Estimated by a model fitted to DFT

PtTe2(0001)/Nb2GaC(0001) was studied in estimated r2SCAN+rVV10, where its work of separation equals 2.34 J/m².

Au(110)/ZrB2(10-11) was studied in estimated r2SCAN+rVV10, where its work of separation equals 2.89 J/m².

Within estimated r2SCAN+rVV10, Pa-3 RuS2(100) on Cmc21 Cs2Se3(010) is found to have a work of separation of 0.56 J/m².

Within estimated r2SCAN+rVV10, Y4C5(100)/GaSb(110) (remark: this method failed a lab check: work of separation) is found to have a work of separation of 1.12 J/m².

SrRuO3(010)/La2Sn2O7(100) was studied in estimated r2SCAN+rVV10 (remark: this method failed a lab check: work of separation), where its work of separation equals 1.96 J/m².

Within estimated r2SCAN+rVV10, HfTe2(0001)/CuRhO2(01-12) (remark: this method failed a lab check: work of separation) is found to have a work of separation of 0.7 J/m².

Pm-3m TmTl(110) on R-3c LaAlO3(11-20) was studied in estimated r2SCAN+rVV10 (remark: this method failed a lab check: work of separation), where its work of separation equals 2.02 J/m².

Fd-3m HfMo2(110) on R-3m Sr3V2O8(01-12) was studied in estimated r2SCAN+rVV10 (remark: this method failed a lab check: work of separation), where its work of separation equals 1.81 J/m².